A fitted model's guesses for known or invented materials (not first-principles results):

We ran ML-DFT (r2SCAN) on CaCu6Al5 (Fddd) and found that its plasma frequency ω_p is 4.1 eV. We ran ML-DFT (r2SCAN) on intermetallic BaAg3Al (P4/nmm) and found that its plasma frequency ω_p is 4.1 eV. We ran ML-DFT (r2SCAN) on Mn2IrSi (I-4m2) and found that its plasma frequency ω_p is 2.5 eV. When Ge3Se4 (P2/m) is calculated with ML-DFT (r2SCAN), the plasma frequency ω_p is 3.2 eV. When La2Sb4In3Ga (P-4m2) is calculated with ML-DFT (r2SCAN), the plasma frequency ω_p is 4.0 eV. We ran ML-DFT (r2SCAN) on intermetallic DyCoGa (Pnma) and found that its plasma frequency ω_p is 2.0 eV. When AgSb2Se4 (C2/m) is calculated with ML-DFT (r2SCAN), the plasma frequency ω_p is 2.7 eV. We ran ML-DFT (r2SCAN) on intermetallic Hf2AuMg2 (P4/mbm) and found that its plasma frequency ω_p is 3.0 eV. We ran ML-DFT (r2SCAN) on intermetallic Ag13In2 (P-1) and found that its plasma frequency ω_p is 7.0 eV. We ran ML-r²SCAN+U on copper iron palladium oxide (Cu2Fe3PdO8) (R-3m) and found that its plasma frequency ω_p is 1.0 eV. When Sr2AuTe (Cmcm) is calculated with ML-r²SCAN+rVV10, from the Fermi surface, the average Drude plasma frequency is 2.7 eV. We ran ML-DFT (r2SCAN) on Nb9Cr3Os4Ru2 (P4/mmm) and found that its unscreened plasma frequency ω_p from the r²SCAN functional is 4.0 eV. We ran ML-DFT (r2SCAN) on Lu15Al3CrRu14 (P4/mmm) and found that its plasma frequency ω_p is 3.8 eV. We ran ML-DFT (r2SCAN) on CaGa2In2 (C2/m) and found that its plasma frequency ω_p is 4.3 eV. When strontium ruthenium germanide (SrRuGe) (Pnma) is calculated with ML-DFT (r2SCAN), the plasma frequency ω_p is 2.5 eV. We ran ML-DFT (r2SCAN) on Ti7AlFeCo6CuAg (Cmmm) and found that its plasma frequency ω_p is 2.9 eV. We ran ML-DFT (r2SCAN) on intermetallic Nb6Mn5Ni (Cm) and found that its plasma frequency ω_p is 2.2 eV. When Na6Ca2InCo3Pd5 (P1) is calculated with ML-DFT (r2SCAN), the plasma frequency ω_p is 2.2 eV. When La2Ge6PdAu3 (Cmme) is calculated with ML-DFT (r2SCAN), the plasma frequency ω_p is 3.6 eV. When Co6Ta2PTe3 (C2/m) is calculated with ML-DFT (r2SCAN), the plasma frequency ω_p is 1.9 eV. When Mg8Ag6Al (R-3) is calculated with ML-DFT (r2SCAN), the plasma frequency ω_p is 5.6 eV. We ran ML-DFT (r2SCAN) on Y2PtAg6 (C2/m) and found that its plasma frequency ω_p is 4.1 eV. We ran ML-DFT (r2SCAN) on Sc6CuNiGe4Au6 (P3) and found that its plasma frequency ω_p is 2.2 eV. We ran ML-DFT (r2SCAN) on intermetallic Hf2FeCo2Pd6 (Cmmm) and found that its plasma frequency ω_p is 3.4 eV. When In8Ag3Bi3S4O5 (R-3m) is calculated with ML-DFT (r2SCAN), the plasma frequency ω_p is 1.6 eV. We ran ML-DFT (r2SCAN) on intermetallic FePdPtCu (I-4m2) and found that its plasma frequency ω_p is 5.6 eV. We ran ML-DFT (r2SCAN) on La2AuPt3As4 (P-4m2) and found that its plasma frequency ω_p is 3.5 eV. We ran ML-DFT (r2SCAN) on Sb (P-3c1) and found that its plasma frequency ω_p is 2.7 eV. When intermetallic Sc3Hf2GaOs6 (P-3m1) is calculated with ML-DFT (r2SCAN), the unscreened plasma frequency ω_p from the r²SCAN functional is 5.3 eV. When niobium gold boride (NbAuB4) (P3m1) is calculated with ML-DFT (r2SCAN), the plasma frequency ω_p is 4.4 eV. When calcium magnesium silver oxide (CaMgAg10O12) (P3) is calculated with ML-DFT (r2SCAN), the plasma frequency ω_p is 1.9 eV. We ran ML-DFT (r2SCAN) on La20Si9Ge3H4 (Ibam) and found that its plasma frequency ω_p is 1.1 eV.